Surrogate-model predictions

compound & symmetry & case & method & result \\
\hline
α-quartz SiO2 & - & F_i interstitial beside a Br_O substitution & ML-estimated HSE06 & fixed-charge binding energy for Br_O(-1) + F_i(-1) → Br_O–F_i(-2) -0.19 eV \\
polar orthorhombic HfO2 & - & B at a Hf site paired with Zr replacing a Hf atom & ML-HSE06 & binding energy (positive if they attract) (between neutral defects) 0.03 eV \\
4H-SiC & P63mc & Br_Si-Si_C complex & surrogate HSE06 & binding energy of the complex formed via Br_Si(-1) + Si_C(0) → Br_Si–Si_C(-1) 1.39 eV \\
α-GaN & - & complex of Zr substituting for Ga and substitutional Te on the N site at nearest-neighbour separation & surrogate HSE06 & binding energy of the complex formed via Te_N(+1) + Zr_Ga(+1) → Te_N–Zr_Ga(+2) -0.52 eV \\
β-Ga2O3 & C2/m & Mn at a site normally held by Ga as a nearest neighbour of a single Mo atom replacing Ga & ML-estimated HSE06 & binding energy (positive if they attract) (Mn_Ga(0) + Mo_Ga(+1) → Mn_Ga–Mo_Ga(+1)) 0.28 eV \\
C & Fd-3m & first-neighbour pair formed by the C vacancy and Ni at an interstitial site & ML-estimated HSE06 & binding energy of the pair in charge state -2 6.01 eV \\
beta-Si3N4 & P63/m & nearest-neighbour pair of one Na atom in place of a host Si atom and Mg substituting for Si & estimated HSE06 & pair binding energy for a Fermi level at the conduction band's bottom -2.48 eV \\
sapphire (Al2O3) & - & As on O's site next to Ca on Al's site & ML-HSE06 & binding energy (positive if they attract) (As_O(0) + Ca_Al(-1) → As_O–Ca_Al(-1)) 0.26 eV \\